Estimates from a network trained on simulations for known or invented materials:

When Ti6N5 in C2/m is calculated with ML-r2SCAN+rVV10, the shear modulus is 163 GPa.